baddeleyite-structured HfO2 (001) with a Pd (111) overlayer by ML-r²SCAN+rVV10 (remark: this method failed a lab check) -> ideal work of separation 1.4 J m-2
CoO-terminated PtCoO2 (01−11) with a Pb (001) overlayer by ML-r²SCAN+rVV10 (remark: this method failed a lab check) -> ideal work of separation 1.6 J m-2
MgAl2O4 (001) with a Cd (0001) overlayer by ML-r²SCAN+rVV10 (remark: this method failed a lab check) -> ideal work of separation 0.5 J m-2
Sn-terminated SrSnO3 (010) with a Pb (111) overlayer by ML-r²SCAN+rVV10 (remark: this method failed a lab check) -> ideal work of separation 0.9 J m-2
AgMg(110) on BaF2(110) (fluorite structure) by ML-r²SCAN+rVV10 (remark: this method failed a lab check) -> ideal work of separation 0.6 J m-2
RuO2 (110) with a Pt3Sn (111) overlayer by ML-r²SCAN+rVV10 (remark: this method failed a lab check) -> ideal work of separation 1.7 J m-2
NaF (110) with an Ag (001) overlayer by ML-r²SCAN+rVV10 (remark: this method failed a lab check) -> ideal work of separation 0.5 J m-2
Zr-terminated SrZrO3 (101) with a Cu (001) overlayer by ML-r²SCAN+rVV10 (remark: this method failed a lab check) -> ideal work of separation 1.3 J m-2
B2O3 (01−11) with an Os (0001) overlayer by ML-r²SCAN+rVV10 (remark: this method failed a lab check) -> ideal work of separation 0.5 J m-2
KMgF3 (110) with an Au (001) overlayer by ML-r²SCAN+rVV10 (remark: this method failed a lab check) -> ideal work of separation 0.5 J m-2
diamond-structured C (111) with an AgMg (110) overlayer by ML-r²SCAN+rVV10 (remark: this method failed a lab check) -> ideal work of separation 1.0 J m-2
CoSi (110) with a Fe (110) overlayer by ML-r²SCAN+rVV10 (remark: this method failed a lab check) -> ideal work of separation 4.0 J m-2
Ti-terminated Ti3SiC2 (0001) with a Pd (111) overlayer by ML-r²SCAN+rVV10 (remark: this method failed a lab check) -> ideal work of separation 5.6 J m-2
tetragonal zirconia-structured HfO2 (001) with a Ga (010) overlayer by ML-r²SCAN+rVV10 (remark: this method failed a lab check) -> ideal work of separation 0.8 J m-2
Nb(110) on K-ended KMgF3(001) (cubic perovskite structure) by ML-r²SCAN+rVV10 (remark: this method failed a lab check) -> ideal work of separation 0.3 J m-2
Sc2Si2O7 (111) with a Na (110) overlayer by ML-r²SCAN+rVV10 (remark: this method failed a lab check) -> ideal work of separation 0.6 J m-2